Machine-learning estimates, not calculations

[surrogate r2SCAN+rVV10] P6_3/m Ti3Se4(10-10) on P4_2/mnm ruthenium dioxide (100): W_sep = 2.14 J/m²
[surrogate r2SCAN+rVV10] I23 Bi12GeO20(100) on I23 Bi12SiO20(100): W_sep = 1.13 J/m²
[surrogate r2SCAN+rVV10] Fm-3m lithium fluoride (100) on I-42d copper aluminum ditelluride (001): W_sep = 0.1 J/m²
[surrogate r2SCAN+rVV10] tantalum(110) on a bismuth oxide (010) (bismite type) substrate (remark: this method failed a lab check: a work of adhesion's change between two substrates): W_sep = 2.17 J/m²
[surrogate r2SCAN+rVV10] F-43m aluminum arsenide (111)A on R3m Sb2TeSe2(0001): W_sep = 0.48 J/m²
[surrogate r2SCAN+rVV10] lead(001) on a silica(100) (rutile structure) substrate (remark: this method failed a lab check: a work of adhesion's change between two substrates): W_sep = 0.35 J/m²
[surrogate r2SCAN+rVV10] R-3m bismuth selenide (0001) on P6_3/mmc magnesium boron nitride (10-12): W_sep = 1.04 J/m²
[surrogate r2SCAN+rVV10] Pm-3m NbIr3(100) on Fm-3m Ni(111): W_sep = 5.34 J/m²